Crystal; Symmetry; Method; Remark; Result
Sn1 Sr2; No. 62; ML-r2SCAN+rVV10; -; mean lattice thermal conductivity with one isotope of each element at 300 K by the Boltzmann equation in r2SCAN 1.1 W/(m K)
B6 Co12 La1; No. 2; ML-r2SCAN; -; predicted band gap 0.0 eV
MgTe0.0625Se0.9375/Hg0.125Cd0.875S0.6875Se0.3125 interface on GaSb(001); -; ML-HSE06 + spin-orbit coupling; this method failed a lab check; hole barrier from the first layer into the second -0.3 eV
Cu1 Ge1 Ni1 O4; No. 74; ML-r2SCAN; without LO-TO splitting; highest zone-center phonon frequency 714 cm-1
C11H12Cl2N2Al; No. 2; ML-r2SCAN+rVV10; -; mean electron effective mass 7 m_e
B impurity in Al at T = 750 K; -; ML-r2SCAN; -; free energy of segregation to grain boundaries -0.8 eV
Au3 Er3 Sb4; No. 220; ML-r2SCAN; -; bulk modulus 89 GPa
S2 Si1 Zr2; No. 164; ML-r2SCAN+rVV10; -; formation energy -1.4 eV/atom